Surrogate-model predictions

ML-HSE06 predicts that Ti on Al's site next to interstitial Fe in wurtzite AlN in P63mc has a binding energy in the neutral charge state of 0.67 eV.
estimated HSE06 gives Al at a site normally held by Si with Sn on the Si sublattice as its nearest neighbour in β-Si3N4 in P63/m a binding energy with the Fermi level at mid-gap of -0.09 eV.
ML-HSE06 gives Cr_C + V_C complex with charge +1 in SiC in F-43m (3C) a kinetic barrier to long-range diffusion of 5.08 eV.
surrogate HSE06 predicts that a nearest-neighbor pair of substitutional Nb on the Ti sublattice and a Hf_Ti substitution in rutile (TiO2) (remark: shallow levels aren't counted) has a +1/0 level below the conduction band minimum of 0.23 eV.
surrogate HSE06 gives K on the Si site paired with an extra, interstitial Na atom in alpha-quartz SiO2 in P3221 (remark: shallow levels aren't counted) an energy of the +2/+1 transition below the conduction band bottom of 7.39 eV.
estimated HSE06 predicts that a nearest-neighbor pair of interstitial K and a Cl atom at an interstitial site in alpha-Al2O3 in R-3c has a binding energy (positive if they attract) (Cl_i(-1) + K_i(-1) → Cl_i–K_i(-2)) of 0.58 eV.
ML-estimated HSE06 gives one Ge atom in place of a host Mo atom next to the W-on-Mo substitution in 2H-MoS2 in P63/mmc (remark: shallow levels aren't counted) a -1/-2 ionization level above the VBM of 0.82 eV.
ML-HSE06 gives a nearest-neighbor pair of Y on the B site and an Al atom occupying a B site in bulk hexagonal BN a binding energy (positive if they attract) (between neutral defects) of 0.28 eV.